# ML estimates for known or invented materials

Calculations on Au8GaC4 (space group I4/m) with ML-DFT-r2SCAN yield an elastic constant (C66) of 19.1 GPa.
With ML-DFT-r2SCAN, we obtain for BiInCa2 (space group #63) an elastic constant (C66) of 20.9 GPa.
Calculations on IrHf2Se6 (space group #12) with ML-r2SCAN+rVV10 yield an elastic constant (C66) of 13.5 GPa.
With ML-r2SCAN+rVV10, we obtain for Ge7H12N2O2 (space group #2) an elastic constant (C66) of 6.8 GPa.
With ML-DFT-r2SCAN, we obtain for Ba12Cu3P16Pt (space group #123) an elastic constant (C66) of 25.7 GPa.
Calculations on Mg5Si3 (space group #71) with ML-DFT-r2SCAN yield an elastic constant (C66) of 32.3 GPa.
With ML-DFT-r2SCAN, we obtain for SrPd5GaP2 (space group P4/mmm) an elastic constant (C66) of 30.8 GPa.
With ML-DFT-r2SCAN, we obtain for RaSm2Ti3Ge2O14 (space group Pmmn) an elastic constant (C66) of 78.2 GPa.
Calculations on SnPd2Nd2 (space group #127) with ML-DFT-r2SCAN yield an elastic constant (C66) of 36.5 GPa.
With ML-DFT-r2SCAN, we obtain for CoLa2Si2 (space group #12) an elastic constant (C66) of 43.1 GPa.
With ML-DFT-r2SCAN, we obtain for Rh2Ti3Si3 (space group #63) an elastic constant (C66) of 106.9 GPa.
Calculations on WPO4F (space group #15) with ML-r2SCAN+U yield an elastic constant (C66) of 23.2 GPa.
Calculations on Ni4Ba3Li3N4 (space group #71) with ML-DFT-r2SCAN yield an elastic constant (C66) of 26.4 GPa.
Calculations on MnCaBi2O6 (space group #12) with ML-r2SCAN+U yield an elastic constant (C66) of 20.8 GPa.
With ML-DFT-r2SCAN, we obtain for Al4Mg3Ca2Si2 (space group #65) an elastic constant (C66) of 39.0 GPa.
Calculations on ZnAs2IrO6 (space group #10) with ML-r2SCAN+U yield an elastic constant (C66) of 25.0 GPa.